Estimates from a network trained on simulations for known or invented materials:

bcc vanadium, Ga at infinite dilution by ML-r²SCAN → solution energy relative to the elemental solute -0.95 eV